# Surrogate-model predictions (not first-principles results)

Task: estimate the ML-r2SCAN+rVV10 result for amorphous ZnO-ZrO₂-P₂O₅ (molar ratio 86.6:10.3:3.1) (remark: a learned potential made the glass).
Answer: mass density 5.31 g/cm3